Machine-learning estimates, not calculations

Task: estimate the ML-r²SCAN+rVV10 result for Fm-3m NbN(100) on P4/mmm PdHg(111).
Answer: separation work 1.8 J/m²

Q: What does ML-r²SCAN+rVV10 give for a film of orthorhombic titanium digermanide (111) on tetragonal rubidium tetrafluoroaluminate (100) (remark: this method failed a lab check: work of separation)?
A: The separation work is 0.3 J/m².